Machine-learning estimates, not calculations

crystal	functional	remark	separation work [J/m2]
Fm-3m LaMg₃(111)/R-3 In₆WO₁₂(0001) stack	ML-r2SCAN+rVV10	this method failed a lab check: work of separation	2.5
Pm-3m PdCu3(111) on Fm-3m Pt(111)	ML-r2SCAN+rVV10	-	3.8
Pm-3m NdB₆(111)/P6₃/mmc Pt₂Si₃(0001) stack	ML-r2SCAN+rVV10	-	2
P6₃/mmc MoTe₂(0001)/R-3m GaGeTe(0001) stack	ML-r2SCAN+rVV10	-	0.3